Within ML-RPBE, the (213̄1) Ho₂Rh₃In surface [#166] is found to have an E_ads(H) from RPBE of -0.60 eV. the Al₀.₈₁₂₅Ga₀.₁₈₇₅As₀.₉₃₇₅P₀.₀₆₂₅/ZnSe heterojunction on GaAs(001) was studied in ML-HSE06+SOC (remark: this method failed a lab check), where its VBO (Al₀.₈₁₂₅Ga₀.₁₈₇₅As₀.₉₃₇₅P₀.₀₆₂₅ relative to ZnSe) equals 0.52 eV.